At the ML-r²SCAN+rVV10 with HSE06 band edges level, monolayer WSe<sub>2</sub> on a NiSi<sub>2</sub>(110) electrode (remark: this method failed a lab check) shows an n-SBH of 1.22 eV.
At the ML-r²SCAN level, a dilute Sc solute in Hf (space group P63/mmc) shows an enthalpy of solution from the pure element of 0.02 eV.